# Properties predicted by machine learning for real and hypothetical materials (not calculations)

crystalline Y3Pt gate electrode on amorphous Al2O3, interfacial oxygen 4.5 nm⁻²; ML-DFT (r2SCAN) (remark: a learned potential made the glass); unrelaxed work of adhesion: 3.5 J/m2
Ti8CoNi3 (#123); ML-DFT (r2SCAN); bulk modulus K: 149 GPa
SrZr7Ta8C16(10-1) surface (#2); ML-DFT (r2SCAN); surface energy σ: 1.4 J/m2
Sr5Ni6Ti11(010) surface (#65); an ML model of the study of adsorption in HSE06+D4 (starting from r2SCAN's structures); E_ads(S) from HSE06+D4: -3.1 eV
Rb3Pa2Mn4Tl3Te6S6 (#2); ML-r2SCAN+rVV10; average electron effective mass: 12 m₀
Ag4MnSe4 (#121); ML-DFT (r2SCAN); room-temperature resistivity: 98 uOhm cm
Cu3Ni8Ru3(101) surface (#6); ML-DFT (r2SCAN); surface energy σ: 2.2 J/m2
calcium ferrite-type SrIn2O4(001)/orthorhombic LaYO3(100) heterostructure; ML-r2SCAN+rVV10 with HSE06 band edges; valence band offset of SrIn2O4 with respect to LaYO3: -0.1 eV
hexagonal TaB2(10-12) on top of orthorhombic CsS(011); ML-r2SCAN+rVV10 (remark: this method failed a lab check); work of separation: 1.4 J/m2
Zr3C2(11-20) surface (#167); ML-DFT-PBEsol; electron work function: 3.1 eV
a-Ti25Si75 (at.%); ML-DFT (r2SCAN) (remark: a learned potential made the glass); formation energy per atom: 0.0 eV per atom
BaSrAlGaAg8 (F-43m); ML-DFT (r2SCAN); bulk modulus K: 66 GPa
LuSb15I48(111) surface (#8); ML-r2SCAN+rVV10; surface energy σ: 0.2 J/m2
Sn2ZrAl (#139); ML-DFT (r2SCAN); room-temperature resistivity: 22 uOhm cm
Cd(0001) on SrMoO4(001) (scheelite structure); ML-r2SCAN+rVV10 with HSE06 band edges; φ_Bn: 0.8 eV
amorphous As25Sb24Se34Te17; ML-r2SCAN+rVV10 (remark: a learned potential made the glass); elastic modulus: 19 GPa